Surrogate-model predictions

* baddeleyite-type HfO2, complex of substitutional Zr on the Hf site and one H atom in an interstitial position at nearest-neighbour separation: ML-predicted HSE06 (remark: shallow levels aren't counted) +1/-1 charge-state transition energy above the VBM 4 eV